Machine-learning estimates, not calculations

crystal	method	work of separation [J/m²]
P-6m2 LiPd(10-11) on I4/mcm CuAl2(110)	surrogate r2SCAN+rVV10	2.7
B1 holmium monosulfide (100) covered by cubic LuRh<sub>2</sub>(100)	surrogate r2SCAN+rVV10	2.3